Surrogate-model predictions for materials that may not exist (not first-principles results)

TiCa2Cu2Si2 (R-3m); ML-DFT (r2SCAN); elastic constant (C13) 22 GPa
TlInBr4 (P21); ML-r2SCAN+rVV10; formation energy with spin-orbit coupling -0.94 eV/atom
BaZn3Al2 (P6/mmm); ML-r2SCAN+rVV10; states at Fermi level 0.342 per eV per atom
La2TiO4(CN2) (P-1); ML-DFT (r2SCAN); mean phonon frequency 422 cm-1